Estimated by a model fitted to DFT

ML-r2SCAN+rVV10 run on MnPd(110) deposited on Ga2AsP(100) [zincblende (110)] (remark: this method failed a lab check: work of separation) finished: work of separation = 1.98 J/m²
ML-r2SCAN+rVV10 run on Sc3InN(100) deposited on BaSe(100) (remark: this method failed a lab check: work of separation) finished: work of separation = 1.17 J/m²
ML-r2SCAN+rVV10 run on PtSb(10-10) deposited on ZnCl2(100) (remark: this method failed a lab check: work of separation) finished: work of separation = 0.39 J/m²
ML-r2SCAN+rVV10 run on P4/mbm V3B2(100) on F-43m GaAs(110) (remark: this method failed a lab check: work of separation) finished: work of separation = 2.94 J/m²
ML-r2SCAN+rVV10 run on V2AlC(0001) deposited on Na(111) finished: work of separation = 1.48 J/m²
ML-r2SCAN+rVV10 run on CaCd2P2(0001) deposited on MgI2(01-11) finished: work of separation = 0.49 J/m²
ML-r2SCAN+rVV10 run on I4/mcm Ta5Si3(101) on Pnma MoGe2(001) finished: work of separation = 3.88 J/m²
ML-r2SCAN+rVV10 run on CsBr(100) deposited on cubic SrZrO3(110) finished: work of separation = 0.61 J/m²
ML-r2SCAN+rVV10 run on La(111) on Ca-ended CaZrO3(010) (orthorhombic perovskite structure) (remark: this method failed a lab check: a work of adhesion's change between two substrates) finished: work of separation = 1.29 J/m²
ML-r2SCAN+rVV10 run on IrO2(110) deposited on CoSi(110) finished: work of separation = 2.96 J/m²
ML-r2SCAN+rVV10 run on LaCu2(10-10) deposited on NdGa2(10-12) finished: work of separation = 2.58 J/m²
ML-r2SCAN+rVV10 run on BaAgP(0001) deposited on BaSi2O5(100) finished: work of separation = 1.35 J/m²